Rough figures, taken from calculations and perturbed at random.

This section concerns a pair made of a titanium substitutional on silicon and a vacant silicon site (TiSi–VSi) in 4H-SiC (P6_3mc) (remark: Ti_Si–v_Si(-4) may not be converged; Ti_Si–v_Si can rearrange into a lower defect; v_Si can rearrange into a lower defect), whose binding energy (positive if they attract) (Ti_Si(-1) + v_Si(-3) → Ti_Si–v_Si(-4)) in approximate r²SCAN is 0.77 eV.
For a system consisting of a pair made of an aluminum substitutional on hafnium and a silicon substitutional on hafnium (AlHf–SiHf) in monoclinic HfO2 (P2_1/c), the approximate r²SCAN binding energy (positive if they attract) (Al_Hf(0) + Si_Hf(0) → Al_Hf–Si_Hf(0)) is 0.88 eV.
For a pair made of antimony on a lattice site and an interstitial carbon atom (Sb_Si–C_i) in Si, approximate HSE06 gives the binding energy (positive if they attract) (Sb_Si(+1) + C_i(+1) → Sb_Si–C_i(+2)) as 0.2 eV.
The approximate r²SCAN result for the binding energy (positive if they attract) (Sb_Si(+1) + v_Si(0) → Sb_Si–v_Si(+1)) of a pair made of antimony on a lattice site and a monovacancy (SbSi–VSi) in Si is about 0.88 eV.
Question: For a pair made of a boron substitutional on silicon and a nitrogen substitutional on oxygen (BSi–NO) in zircon-type HfSiO4, what is the binding energy (positive if they attract) (B_Si(-1) + N_O(0) → B_Si–N_O(-1)) in approximate PBE0? Answer: about 0.27 eV.
Q: What is the approximate PBE0 binding energy (positive if they attract) (Ge_Y(+1) + Si_Y(+1) → Ge_Y–Si_Y(+2)) for a pair made of a germanium substitutional on yttrium and a silicon substitutional on yttrium (GeY–SiY) in cubic Y2O3? A: about 0.22 eV.
Property: binding energy (positive if they attract) (C_O(-1) + Fe_Ga(0) → C_O–Fe_Ga(-1)); system: a pair made of a carbon substitutional on oxygen and an iron substitutional on gallium (CO–FeGa) in β-Ga2O3; approximate PBE0 value: about 0.2 eV.
Turning to Be on Si's site next to P on Si's site in 4H-SiC (P63mc), the approximate HSE06 binding energy (positive if they attract) (Be_Si(-2) + P_Si(+1) → Be_Si–P_Si(-1)) amounts to 1.06 eV.
The approximate r²SCAN binding energy (positive if they attract) (F_O(+1) + Sc_Zr(-1) → F_O–Sc_Zr(0)) for a pair made of a fluorine substitutional on oxygen and a scandium substitutional on zirconium (FO–ScZr) in monoclinic ZrO2 is about 0.59 eV.
The short answer is that the approximate HSE06 binding energy (positive if they attract) (Fermi level at the host's own trapped hole's level) for C on O's site next to Ta on Hf's site in HfO2 (Pca21) (remark: C_O–Ta_Hf(+7) may not be converged; the host may rearrange around C_O(+6); C_O(+6) may not be converged) is -1.32 eV.
The value we adopt for the approximate HSE06 binding energy (positive if they attract) (Fermi level at the conduction band's bottom) of a pair made of a boron substitutional on germanium and a phosphorus substitutional on silicon (BGe–PSi) in zinc-blende Si0.5Ge0.5 (F-43m, ordered arrangement of the alloy atoms) (remark: P_Si(+1) can rearrange into a lower defect) is 0.7 eV.
For reference, the approximate HSE06 binding energy (positive if they attract) (Fermi level at the valence band's top) for Bi on Si's site next to In on Si's site in diamond cubic Si (Fd-3m) is about 0.45 eV.
Estimated binding energy (positive if they attract) (Zr_Si(0) + Zr_Si(0) + h⁺ → Zr_Si–Zr_Si(+1)) for a pair made of a zirconium substitutional on silicon and a zirconium substitutional on silicon (ZrSi–ZrSi) in alpha-quartz SiO2 (approximate HSE06): 0.03 eV.
Entry for a pair made of a calcium substitutional on aluminum and a germanium substitutional on aluminum (CaAl–GeAl) in sapphire (Al2O3): approximate PBE0 binding energy (positive if they attract) (Ca_Al(0) + Ge_Al(+1) → Ca_Al–Ge_Al(+1)) = about 0.7 eV.
Approximate HSE06 binding energy (positive if they attract) (Fermi level at mid-gap) for a pair made of a lutetium substitutional on hafnium and a tin substitutional on hafnium (LuHf–SnHf) in monoclinic HfO2: -0.1 eV.
The approximate HSE06 functional places the binding energy (positive if they attract) (v_As(0) + H_i(-1) → v_As–H_i(-1)) for a pair made of a vacant arsenic site and an interstitial hydrogen atom (Va_As–H_i) in AlAs at about 1.4 eV.
